Compound & Space group & Case & Functional & Remark & E$_{vac}$ − E$_{VBM}$ [eV] \\
\hline
ordered Mg$_{0.4}$Hg$_{0.6}$S & #119 & (1 0 0) surface, from the bulk band edges & ML-r2SCAN+rVV10 & - & 5.97 \\
rubidium vanadium bromide Rb$_3$V$_2$Br$_9$ & #148 & (21$\bar{3}$1) surface, from the bulk band edges & ML-HSE06 hybrid DFT & - & 6.81 \\
SrCaLaTaO8 & Pmc21 & (001) surface, from the bulk band edges & ML-r2SCAN meta-GGA & - & 5.10 \\
calcium zinc oxide Ca$_4$ZnO$_5$ & #12 & (1 0 1) surface, from the bulk band edges & ML-r2SCAN+U & - & 4.58 \\
calcium copper tin selenide CaCu$_2$SnSe$_4$ & #121 & (1 0 1) surface, from the bulk band edges & ML-HSE06 hybrid DFT & - & 5.46 \\
Na$_3$MgHV$_2$O$_8$ & #164 & (11$\bar{2}$1) surface, from the bulk band edges & ML-HSE06 hybrid DFT & - & 7.66 \\
SrIn2GeO6 & I41/acd & (001) surface, from the bulk band edges & ML-HSE06 hybrid DFT & - & 6.54 \\
BiSbO$_3$ & #129 & (0 0 1) surface, from the bulk band edges & ML-r2SCAN meta-GGA & - & 4.72 \\
neodymium cerium oxide Nd$_2$Ce$_2$O$_7$ & #147 & (0001) surface, from the bulk band edges & ML-HSE06 hybrid DFT & 4f levels left out & 6.97 \\
K$_5$Li$_{10}$H$_9$Br$_6$ & #136 & (3 1 1) surface, from the bulk band edges & ML-HSE06 hybrid DFT & - & 5.49 \\
Mg2SiTe & R-3m & (11-20) surface, from the bulk band edges & ML-HSE06 hybrid DFT & - & 4.40 \\
RaY2S4 & Pnma & (001) surface, from the bulk band edges & ML-HSE06 hybrid DFT & - & 6.09 \\
Ba9Cr2Sb5Pb2O27 & C2/c & (110) surface, from the bulk band edges & ML-HSE06 hybrid DFT & - & 4.15 \\
barium silver niobium selenide BaAgNbSe$_4$ & #11 & (1 0 0) surface, from the bulk band edges & ML-r2SCAN+rVV10 & - & 5.51 \\
barium yttrium oxide Ba$_2$Y$_2$O$_5$ & #12 & (1 0 1) surface, from the bulk band edges & ML-HSE06 hybrid DFT & - & 4.80 \\
Ac$_3$O$_4$Br & #63 & (0 0 1) surface, from the bulk band edges & ML-r2SCAN+U & - & 5.31 \\